ML estimates:

- (In2O3)0.28(Ga2O3)0.235(SnO2)0.333(ZnO)0.152 glass: ML-r2SCAN+rVV10 (remark: a learned potential made the glass) mean bond distance 2.051 Å